Estimates from a network trained on simulations for real and hypothetical materials.

Calculations on the (11-20) surface of Zr10Ti8Si3Ge2Sb17 [P-62m] with ML-DFT-r2SCAN yield an E_vac − E_F of 4.17 eV.

With ML-r²SCAN+rVV10 with HSE06 band edges, we obtain for the interface between AgMg(110) and tantalum pentoxide (110) (B-type pentoxide type) a barrier height Φ_Bn of 0.84 eV.